# Surrogate-model predictions for materials that may not exist

Task: estimate the ML-HSE06 + SOC result for In0.5Ga0.5P/In0.375Al0.5625Ga0.0625P on GaP(001) (remark: this method failed a lab check).
Answer: band offset CBM(second layer) − CBM(first layer) -0.25 eV

Q: What does ML-r2SCAN meta-GGA give for NiZrSb (#194)?
A: The E_form is -0.65 eV/atom.

Q: What does ML-r2SCAN meta-GGA give for calcium monosilicide on a Ga2AsP(001) substrate?
A: The interface energy is -0.43 J m-2.

Task: estimate the ML-HSE06 hybrid DFT result for (H3O)(HF)3F (P3121).
Answer: predicted electronic band gap 9.60 eV